These calculated values have been blurred a little, so none is exact

At the approximate HSE06 level, Ge on Si's site next to a vacancy of Si in 4H-SiC (P63mc) (remark: Ge_Si–v_Si can rearrange into a lower defect) shows a transition level above valence band (-1/-2) of 2.26 eV. At the approximate HSE06 level, the complex formed by a substitutional Mg impurity at the Si site and a Na interstitial in alpha-quartz SiO<sub>2</sub> (P3<sub>2</sub>21) shows a transition level above valence band (0/-1) of 2.37 eV. According to approximate HSE06, the complex formed by a substitutional Hf impurity at the Si site and a N monovacancy in beta-Si<sub>3</sub>N<sub>4</sub> has a transition level above valence band (0/-1) of 3.27 eV. According to approximate HSE06, Lu on Hf's site next to Zr on Hf's site in monoclinic HfO2 (P21/c) has a transition level above valence band (+1/0) of 0.29 eV.